monolayer WS2 on Cu(111); ML-r²SCAN+rVV10; unrelaxed work of separation W_sep 0.83 J/m2
monolayer PdSe2 on NbS2; ML-r²SCAN+rVV10; unrelaxed work of separation W_sep 0.33 J/m2
single-layer SnS₂/Td-WTe₂; ML-r²SCAN+rVV10; unrelaxed work of separation W_sep 0.24 J/m2
single-layer ZrS₃/VS₂; ML-r²SCAN+rVV10; unrelaxed work of separation W_sep 0.29 J/m2
single-layer PbI₂/Ni(100); ML-r²SCAN+rVV10; unrelaxed work of separation W_sep 1.82 J/m2
single-layer arsenene/Cu(111); ML-r²SCAN+rVV10; unrelaxed work of separation W_sep 1.22 J/m2
single-layer ZrNCl/Rh(100); ML-r²SCAN+rVV10; unrelaxed work of separation W_sep 0.54 J/m2
single-layer GaSe/Pd(110); ML-r²SCAN+rVV10; unrelaxed work of separation W_sep 1.24 J/m2
monolayer MoSe2 on RuAl(110); ML-r²SCAN+rVV10; unrelaxed work of separation W_sep 1.36 J/m2
monolayer PdS2 on Fe(110); ML-r²SCAN+rVV10; unrelaxed work of separation W_sep 3.27 J/m2
single-layer MoSSe (Se side down)/Cd(0001); ML-r²SCAN+rVV10; unrelaxed work of separation W_sep 0.46 J/m2
single-layer ZrS₃/NbN(100); ML-r²SCAN+rVV10; unrelaxed work of separation W_sep 2.65 J/m2
monolayer Bi2Se3 on Cd(0001); ML-r²SCAN+rVV10; unrelaxed work of separation W_sep 0.49 J/m2
single-layer WS₂/VTe₂; ML-r²SCAN+rVV10; unrelaxed work of separation W_sep 0.29 J/m2
single-layer MoTe₂/In(001); ML-r²SCAN+rVV10; unrelaxed work of separation W_sep 0.41 J/m2
single-layer ZrS₃/ZrN(100); ML-r²SCAN+rVV10; unrelaxed work of separation W_sep 2.98 J/m2